Values estimated by a neural network for real and hypothetical materials.

bcc W(100) contact to CuInTe2(110), coincidence cell 2 by ML-r2SCAN+rVV10 with HSE06 band edges (remark: this method failed a lab check) -> electron barrier height 0.3 eV
erbium iodide (ErI2) in P63/mmc, No. 194, (0001) surface by ML-r2SCAN+D4 -> E_surf 0.1 J/m²
VNi3/CdSe(000-1) contact by ML-r2SCAN -> specific interface energy γi 1.0 J/m²
C9H6NiN6O2(31-1) surface in C2/m, No. 12, from the bulk band edges by ML-r2SCAN+rVV10 -> IP 6.0 eV
nickel germanide (Ni3Ge) in P63/mmc, No. 194, (10-10) surface by ML-RPBE -> RPBE-calculated oxygen adsorption energy ΔE_O* 0.7 eV
amorphous Al33Ga31Ir23Sn13 oxide by ML-r2SCAN+rVV10 (remark: a learned potential made the glass) -> Young's modulus 121 GPa
Cs3Ac3PaS8 in Cmcm by ML-r2SCAN+rVV10 -> electron effective mass m* 1.4 m₀
CsTbSi2S2O10 in P63/mmc, No. 194 by an ML model of an optimally tuned hybrid with spin-orbit coupling (remark: 4f levels left out) -> estimated band gap Eg 8.3 eV
Zr3Ga4C6 in R-3m, (0001) surface by ML-r2SCAN -> E_vac − EF 4.3 eV
RhB in Cmcm, B migration by the interstitial mechanism, path: the easiest by ML-r2SCAN on a learned potential's paths -> migration barrier 1.2 eV
Au(111)/MgCO3(10−14) interface by ML-r2SCAN+rVV10 with HSE06 band edges -> electron barrier height 3.5 eV
TaNi12Si3 in P4/mmm by ML-r2SCAN -> plasma frequency 2.0 eV